Estimated by a model fitted to DFT

At the estimated r2SCAN+rVV10 level, ErAs (100) [Fm$\bar{3}$m] on a ZrTe$_{3}$ (001) [P2$_{1}$/m] substrate shows a W$_{sep}$ of 0.63 J/m².

According to estimated r2SCAN+rVV10, Cmcm NbB(010) on P63/mmc La(0001) has a W$_{sep}$ of 3.07 J/m².

According to estimated r2SCAN+rVV10, P63mc Ru7B3(0001) on P-3m1 Ni2In3(0001) has a W$_{sep}$ of 3.35 J/m².

At the estimated r2SCAN+rVV10 level, YSi$_{2}$ (10$\bar{1}$0) [P6/mmm] on a TeO$_{2}$ (100) [P4$_{1}$2$_{1}$2] substrate (remark: this method failed a lab check: work of separation) shows a W$_{sep}$ of 0.59 J/m².

At the estimated r2SCAN+rVV10 level, Cu$_{3}$Au (100) [Pm$\bar{3}$m] on a LiBr (110) [Fm$\bar{3}$m] substrate (remark: this method failed a lab check: work of separation) shows a W$_{sep}$ of 0.65 J/m².

According to estimated r2SCAN+rVV10, NbIr$_{3}$ (100) [Pm$\bar{3}$m] on a RuSi (110) [P2$_{1}$3] substrate (remark: this method failed a lab check: work of separation) has a W$_{sep}$ of 4.82 J/m².

According to estimated r2SCAN+rVV10, CoGe$_{2}$ (111) [Cmce] on a Cu (100) [Fm$\bar{3}$m] substrate has a W$_{sep}$ of 2.55 J/m².

According to estimated r2SCAN+rVV10, NiSb (0001) [P6$_{3}$/mmc] on a MoO$_{2}$ (001) [P4$_{2}$/mnm] substrate has a W$_{sep}$ of 2.42 J/m².

According to estimated r2SCAN+rVV10, ThSe (100) [Fm$\bar{3}$m] on a CaMg$_{2}$N$_{2}$ (0001) [P$\bar{3}$m1] substrate (remark: this method failed a lab check: work of separation) has a W$_{sep}$ of 1.04 J/m².

According to estimated r2SCAN+rVV10, P6/mmm TiB2(0001) on Fm-3m Ni(111) has a W$_{sep}$ of 5.81 J/m².

At the estimated r2SCAN+rVV10 level, Fm-3m Cu(100) on P63/m Ti3Se4(11-20) shows a W$_{sep}$ of 1.09 J/m².

At the estimated r2SCAN+rVV10 level, HfO$_{2}$ (110) [Fm$\bar{3}$m] on a CaIn$_{2}$P$_{2}$ (0001) [P6$_{3}$/mmc] substrate shows a W$_{sep}$ of 0.93 J/m².

According to estimated r2SCAN+rVV10, VN (100) [Fm$\bar{3}$m] on a ZrH$_{2}$ (101) [I4/mmm] substrate has a W$_{sep}$ of 2.13 J/m².

At the estimated r2SCAN+rVV10 level, LaZn$_{5}$ (0001) [P6/mmm] on a TiW (111) [Fd$\bar{3}$m] [bcc (111)] substrate shows a W$_{sep}$ of 3.49 J/m².

At the estimated r2SCAN+rVV10 level, P4/mmm NbRu(111) on P63/mmc Nd(0001) shows a W$_{sep}$ of 3.63 J/m².

At the estimated r2SCAN+rVV10 level, CdCl$_{2}$ (0001) [R$\bar{3}$m] on a K$_{2}$PdCl$_{6}$ (110) [Fm$\bar{3}$m] substrate shows a W$_{sep}$ of 0.13 J/m².

At the estimated r2SCAN+rVV10 level, P21/m ZrTe3(001) on F-43m InP(110) (remark: this method failed a lab check: work of separation) shows a W$_{sep}$ of 0.45 J/m².

According to estimated r2SCAN+rVV10, Hf$_{3}$Te$_{2}$ (001) [I4/mmm] on a RbSmS$_{2}$ (0001) [R$\bar{3}$m] substrate (remark: this method failed a lab check: work of separation) has a W$_{sep}$ of 0.17 J/m².

According to estimated r2SCAN+rVV10, K$_{2}$Te (110) [Fm$\bar{3}$m] on a LiI (100) [Fm$\bar{3}$m] substrate has a W$_{sep}$ of 0.31 J/m².

According to estimated r2SCAN+rVV10, AlAs (100) [F$\bar{4}$3m] on a LaOBr (001) [P4/nmm] substrate has a W$_{sep}$ of 0.51 J/m².

According to estimated r2SCAN+rVV10, NbAs (101) [I4$_{1}$md] on a Co$_{2}$Si (100) [Pnma] substrate has a W$_{sep}$ of 4.04 J/m².

According to estimated r2SCAN+rVV10, Ba$_{2}$NF (0001) [R$\bar{3}$m] on a NaHoS$_{2}$ (0001) [R$\bar{3}$m] substrate has a W$_{sep}$ of 0.54 J/m².

According to estimated r2SCAN+rVV10, P6/mmm YbSi2(11-20) on I4/mmm In(001) has a W$_{sep}$ of 1.03 J/m².

At the estimated r2SCAN+rVV10 level, Fm-3m Co2MnSn(111) on Cmc21 Si2N2O(110) (remark: this method failed a lab check: work of separation) shows a W$_{sep}$ of 2.44 J/m².

At the estimated r2SCAN+rVV10 level, P6/mmm ZrB2(0001) on Im-3m Fe(111) shows a W$_{sep}$ of 4.51 J/m².

According to estimated r2SCAN+rVV10, HfN (100) [Fm$\bar{3}$m] on a Be (10$\bar{1}$0) [P6$_{3}$/mmc] substrate has a W$_{sep}$ of 2.54 J/m².

According to estimated r2SCAN+rVV10, Nb$_{3}$B$_{4}$ (001) [Immm] on a ScCl$_{3}$ (0001) [R$\bar{3}$] substrate (remark: this method failed a lab check: work of separation) has a W$_{sep}$ of 0.61 J/m².

At the estimated r2SCAN+rVV10 level, NiSi$_{2}$ (111) [Fm$\bar{3}$m] on an YGa$_{2}$ (0001) [P6/mmm] substrate shows a W$_{sep}$ of 2.76 J/m².

According to estimated r2SCAN+rVV10, ScAl$_{3}$ (100) [Pm$\bar{3}$m] on a MgO (100) [Fm$\bar{3}$m] substrate (remark: this method failed a lab check: work of separation) has a W$_{sep}$ of 1.03 J/m².

At the estimated r2SCAN+rVV10 level, Pt(001) on Sc-ended ScB2(0001) (aluminium diboride structure) (remark: this method has passed no lab check, and failed one on pairs that react) shows a W$_{sep}$ of 6.11 J/m².

At the estimated r2SCAN+rVV10 level, Al (111) [Fm$\bar{3}$m] on a LaOF (101) [P4/nmm] substrate (remark: this method failed a lab check: work of separation) shows a W$_{sep}$ of 1.04 J/m².

According to estimated r2SCAN+rVV10, Pd (111) [Fm$\bar{3}$m] on a V (111) [Im$\bar{3}$m] substrate has a W$_{sep}$ of 5.15 J/m².